Compound, Space group, System, Theory, Remark, Result
dysprosium oxide (Dy₂O₃), "C2/m, monoclinic", N substituting for O, ML-r²SCAN with HSE06 band edges, further charges may be stable; 4f levels left out, transition level above valence band (0/-1) 2.0 eV
AlP–GaAs₀.₇₅Sb₀.₂₅ heterointerface grown on GaAs(110), -, -, ML-HSE06 + SOC, this method failed a lab check, hole barrier from the first layer into the second -1.4 eV